Estimated by a model fitted to DFT

ML-HSE06 gives a nearest-neighbor pair of a F_i interstitial and F substituting for O in Hf0.5Zr0.5O2 in hafnia's polar orthorhombic form, with Hf and Zr in alternate (001) planes (remark: shallow levels aren't counted) a transition level above valence band (+2/+1) of 0.55 eV.
surrogate r2SCAN gives vacancy-mediated calcium diffusion in C (Fd-3m) (diamond-cubic, on C's site, paired with a vacancy of C, charge 0) a hopping barrier for long-range diffusion of 9.54 eV.
ML-estimated HSE06 predicts that N on O's site next to Zr on Sn's site in cassiterite (SnO2) has a binding energy (positive if they attract) (N_O(0) + Zr_Sn(0) → N_O–Zr_Sn(0)) of -0.21 eV.
ML-predicted HSE06 gives Fe on Ga's site next to W on Ga's site in beta-Ga2O3 (C2/m) a binding energy for E_F pinned at mid-gap of 0.09 eV.
ML-predicted HSE06 gives Ti substituting for O next to a V_Ti vacancy in anatase TiO2 (remark: shallow levels aren't counted) a +4/+2 level, VBM-referenced of 1.73 eV.
surrogate HSE06 gives the 1NN complex of C at an interstitial site with Na at an interstitial site in zinc-blende ZnSe (F-43m) (remark: shallow levels aren't counted) a +1/0 level, VBM-referenced of 1.41 eV.
surrogate HSE06 gives a Be_C substitution paired with Ti replacing a Si atom in 4H-SiC a binding energy at E_F = mid-gap of 0.56 eV.
estimated HSE06 predicts that a Co atom at an interstitial site beside Au on the Si site in silicon has a binding energy for E_F pinned at the conduction band's bottom of 1.36 eV.
ML-predicted HSE06 gives an extra, interstitial Ga atom beside Y in place of one Ga atom in wurtzite GaN an association energy for Y_Ga(0) + Ga_i(+3) → Y_Ga–Ga_i(+3) of 1 eV.
surrogate HSE06 gives P on Hf's site next to Ti on Hf's site in ferroelectric orthorhombic HfO2 (remark: shallow levels aren't counted) a transition level above valence band (+1/0) of 3.72 eV.
estimated HSE06 gives O in place of one Al atom paired with a missing O atom in rhombohedral LaAlO3 (remark: shallow levels aren't counted) a thermodynamic -2/-3 level above the valence band of 4.67 eV.
ML-estimated r2SCAN gives S in interstitial configuration in the -2 charge state in GaP (F-43m) (zinc-blende) a long-range migration barrier of 1.05 eV.